Surrogate-model predictions

tetragonal CoPt(100) grown on orthorhombic YGe3(021)
functional: ML-estimated r2SCAN+rVV10
interface separation energy: 3.5 J/m^2

P-3m1 Ni2In3(01-11) on P-62m Pd2Si(0001)
functional: ML-estimated r2SCAN+rVV10
interface separation energy: 2.4 J/m^2

hexagonal Dy(10-10) grown on rhombohedral Sr3P2O8(01-12)
functional: ML-estimated r2SCAN+rVV10
remark: this method failed a lab check: work of separation
interface separation energy: 1.5 J/m^2

P41212 SiO2(001) on Pnma CaH2(100)
functional: ML-estimated r2SCAN+rVV10
interface separation energy: 2.2 J/m^2